Estimates, from a fitted model

ML-estimated thermal conductivity [W m⁻¹ K⁻¹]
Pb0.86Sn0.14S: 0.84
FeAs6S2: 3.17
NdSbS2O: 1.76
CeNi4Sb12: 7.2
BeGeP2: 56
Al2CoN3: 16.6
BaAl2SnSe6: 0.58
Ca4ErB3S10: 1.38
NaSrCl3: 1.24
NaZnN: 7.1